{"compound": "orthorhombic Rb2 S5 Zn2 Zr1", "space_group": "Cmcm", "method": "ML-r2SCAN", "electronic dielectric permittivity ε_el (r2SCAN meta-GGA)": 5.2}
{"compound": "tetragonal As2 Cs2 Ga2 O7", "space_group": "P42/n", "method": "ML-r2SCAN", "electronic part of the relative permittivity (ε_el)": 2.9}
{"compound": "orthorhombic magnesium orthosilicate", "space_group": "Imma", "method": "ML-r2SCAN", "electronic part of the relative permittivity (ε_el)": 2.9}
{"compound": "triclinic AgH3C5O3Cr", "space_group": "P-1", "method": "ML-HSE06", "electronic part of the relative permittivity (ε_el)": 3.2}
{"compound": "monoclinic Dy2 Mg1 S4", "space_group": "C2/m", "method": "ML-HSE06", "electronic part of the relative permittivity (ε_el)": 5.3}
{"compound": "CaScAl3O7", "space_group": "Cmm2", "method": "ML-r2SCAN", "electronic part of the relative permittivity (ε_el)": 3.1}
{"compound": "triclinic Ir1 K8 O24 Ta4 U3", "space_group": "P-1", "method": "ML-HSE06", "electronic part of the relative permittivity (ε_el)": 4.6}
{"compound": "monoclinic molybdenum triselenide", "space_group": "P2", "method": "ML-HSE06", "electronic part of the relative permittivity (ε_el)": 10}
{"compound": "monoclinic Hf1 O6 Sr2 Zr1", "space_group": "P21/c", "method": "ML-r2SCAN", "electronic dielectric permittivity ε_el (r2SCAN meta-GGA)": 4.2}
{"compound": "MgPdS3", "space_group": "Pnma", "method": "ML-r2SCAN and r2SCAN+rVV10", "electronic part of the relative permittivity (ε_el)": 13}
{"compound": "Y2GeWO8", "space_group": "I-4", "method": "ML-r2SCAN", "electronic part of the relative permittivity (ε_el)": 4.2}
{"compound": "orthorhombic Ho2 O4 S1 Si1", "space_group": "Pbcm", "method": "ML-HSE06", "electronic part of the relative permittivity (ε_el)": 4.2}
{"compound": "triclinic sodium ditungstate", "space_group": "P-1", "method": "ML-HSE06, on the structure from r2SCAN+U", "high-frequency dielectric constant (HSE06)": 3.2}
{"compound": "tetragonal Ba5 La8 Mn4 O21", "space_group": "I4/m", "method": "ML-HSE06, on the structure from r2SCAN+U", "high-frequency dielectric constant (HSE06)": 4.2}
{"compound": "AlV(BO3)2", "space_group": "R-3", "method": "ML-HSE06", "electronic part of the relative permittivity (ε_el)": 3.5}
{"compound": "triclinic Ca1 O7 S3 Sb2 Sn3", "space_group": "P-1", "method": "ML-r2SCAN", "electronic part of the relative permittivity (ε_el)": 5.7}